- Si₀.₂₅Ge₀.₇₅/Si₀.₉₀₆₂₅Sn₀.₀₉₃₇₅ interface on a (110) Ge substrate: ML-HSE06 + SOC (remark: this method failed a lab check) conduction-band offset (Si₀.₉₀₆₂₅Sn₀.₀₉₃₇₅ minus Si₀.₂₅Ge₀.₇₅) -0.3 eV
- HHgS in P2₁/c, monoclinic: ML-r2SCAN+rVV10 (remark: without LO-TO splitting) highest phonon wavenumber at q = 0 (without LO–TO splitting) 2641 cm^-1
- xenotime ErO₄P, oxygen-site tellurium: ML-r2SCAN with HSE06 band edges (remark: further charges may be stable; 4f levels left out) ε(0/−1) − E_v 5.8 eV
- trigonal BeF₂(101̄0)/cubic HfO₂(110) heterointerface: ML-r2SCAN+rVV10 with HSE06 band edges valence-band offset (BeF₂ minus HfO₂) -3.3 eV
- As₂In₃RhTe₂ in P4̄m2, tetragonal: ML-GW (G0W0 from HSE06) predicted electronic band gap 0.4 eV
- Ga₂MgS₂Te₂ in R3̄m, rhombohedral: ML-r2SCAN+rVV10 bulk modulus 33 GPa
- GeMg₂SSe₂ in Cmcm, orthorhombic: ML-r2SCAN+rVV10 m_h 0.4 m_0
- MgO₅SiSn in Pnma, orthorhombic: ML-r2SCAN and r2SCAN+rVV10 static dielectric constant κ 9
- InO₄Ta in I4₁/a, tetragonal: ML-r²SCAN ion-clamped dielectric constant 4.8
- NiI2 in P21/c: ML-r²SCAN shear modulus 9 GPa
- SiO₂/HfO₂ (amorphous, oxide dipole layer with Gd/Ti = 50/50): ML-r²SCAN (remark: a learned potential made the glass; this method failed a lab check; the HfO2 is largely crystalline) V_t shift -0.22 V
- B₂GeO₆Sr in R3̄, rhombohedral: ML-HSE06, on the structure from r2SCAN ε_∞ (HSE06) 2.9
- Zn₀.₄₃₇₅Cd₀.₅₆₂₅Se/In₀.₀₆₂₅Ga₀.₉₃₇₅As₀.₅Sb₀.₅ interface on a (001) InP substrate: ML-HSE06 + SOC (remark: this method failed a lab check) valence-band offset (Zn₀.₄₃₇₅Cd₀.₅₆₂₅Se minus In₀.₀₆₂₅Ga₀.₉₃₇₅As₀.₅Sb₀.₅) -1.2 eV
- Ru(0001) bonded to Si₂N₂O(010): ML-r2SCAN+rVV10 with HSE06 band edges electron Schottky barrier 4.3 eV
- Fe₂Mn₃O₂₄P₆W in P1, triclinic: ML-r2SCAN+U m_e* 4 m_0
- crystalline Ti₃YN₄ gate electrode on a-Al₂O₃, with 7 interfacial O atoms per nm²: ML-r²SCAN (remark: a learned potential made the glass; this method failed a lab check) effective metal work function 5.4 eV